Estimated by a model fitted to DFT

According to estimated HSE06 hybrid DFT, Nb migration by the vacancy mechanism in BAs (F-43m) (zinc-blende, on B's site, paired with a vacancy of B, charge -2) has a migration barrier of 3.62 eV.
At the surrogate HSE06 hybrid DFT level, a Fe interstitial defect neighboring a Cu dopant on an Al site (Fe$_{i}$–Cu$_{Al}$) in sapphire (aluminium oxide) shows a binding energy E$_{b}$ (Fermi energy at mid-gap, > 0 is attractive) of 1.95 eV.
According to ML-estimated r2SCAN meta-GGA, migration of the Cr interstitial in wurtzite beryllia (P6$_{3}$mc) (+3 charge state) has a migration barrier of 2.03 eV.
According to ML-predicted HSE06 hybrid DFT, a vanadium interstitial defect neighboring an I dopant on a P site in gallium(III) phosphide has a binding energy E$_{b}$ (neutral defects, > 0 is attractive) of 0.55 eV.
At the surrogate HSE06 hybrid DFT level, As on N's site next to O on N's site in Si2N2O (Cmc21) shows a binding energy E$_{b}$ (As$_{N}^{×}$ + O$_{N}$′ -> (As$_{N}$–O$_{N}$)′, > 0 is attractive) of 0.77 eV.
At the estimated HSE06 hybrid DFT level, a vacancy on the Si sublattice neighboring a Ge dopant on a Si site (VSi–GeSi) in 3C-carborundum (F$\bar{4}$3m) shows a binding energy E$_{b}$ (Ge$_{Si}^{×}$ + V$_{Si}^{×}$ -> (Ge$_{Si}$–V$_{Si}$)$^{×}$, > 0 is attractive) of -0.03 eV.
According to surrogate HSE06 hybrid DFT, a Na interstitial defect neighboring a H interstitial defect (Na$_{i}$–H$_{i}$) in alpha-quartz silicon dioxide has a binding energy E$_{b}$ (H$_{i}^{•}$ + Na$_{i}^{•}$ -> (H$_{i}$–Na$_{i}$)$^{••}$, > 0 is attractive) of -1.13 eV.
According to ML-predicted HSE06 hybrid DFT, a Mn interstitial defect neighboring a Fe interstitial defect (Mn$_{i}$–Fe$_{i}$) in anatase titania (I4$_{1}$/amd) has a binding energy E$_{b}$ (Fe$_{i}^{•••}$ + Mn$_{i}^{•••••}$ -> (Fe$_{i}$–Mn$_{i}$)$^{••••••••}$, > 0 is attractive) of -1.48 eV.
At the ML-r2SCAN meta-GGA level, migration of the O interstitial in indium(III) phosphide (-2 charge state) shows a migration barrier of 1.85 eV.
According to ML-HSE06 hybrid DFT, a La dopant on an Y site neighboring a Ca dopant on an Y site (LaY–CaY) in bixbyite yttrium(III) oxide (remark: shallow levels aren't counted) has an acceptor level (-/0) above E$_{v}$ of 0.73 eV.
At the ML-HSE06 hybrid DFT level, a Cu interstitial defect neighboring an Y dopant on a Ga site (Cu$_{i}$–Y$_{Ga}$) in beta-gallia (C2/m) (remark: shallow levels aren't counted) shows a transition level (-/+) above E$_{v}$ of 4.04 eV.
At the ML-predicted HSE06 hybrid DFT level, a vacancy on the In sublattice neighboring a Sr dopant on a Ga site (VIn–SrGa) in indium gallium zinc oxide (P2/m) (ordered alloy) shows a binding energy E$_{b}$ (Sr$_{Ga}$′ + V$_{In}^{×}$ -> (Sr$_{Ga}$–V$_{In}$)′, > 0 is attractive) of 1.07 eV.
At the ML-estimated HSE06 hybrid DFT level, N on C's site next to interstitial Cl in C (Fd-3m) shows a binding energy E$_{b}$ (Fermi energy at mid-gap, > 0 is attractive) of 2.48 eV.
At the ML-predicted HSE06 hybrid DFT level, a Cl interstitial defect neighboring a vacancy on the Si sublattice (Cl$_{i}$–V$_{Si}$) in hafnon (hafnium orthosilicate) (remark: shallow levels aren't counted) shows a transition level (5-/3-) above E$_{v}$ of 5.93 eV.
At the ML-HSE06 hybrid DFT level, a Ti dopant on a Ca site neighboring a S dopant on a F site (TiCa–SF) in fluorite calcium difluoride shows a binding energy E$_{b}$ (S$_{F}^{×}$ + Ti$_{Ca}^{••}$ -> (S$_{F}$–Ti$_{Ca}$)$^{••}$, > 0 is attractive) of 1.4 eV.
According to estimated HSE06 hybrid DFT, a vacancy on the Hf sublattice neighboring a vacancy on the Hf sublattice (VHf–VHf) in monoclinic hafnium dioxide (P2$_{1}$/c) has a binding energy E$_{b}$ (neutral defects, > 0 is attractive) of 1.13 eV.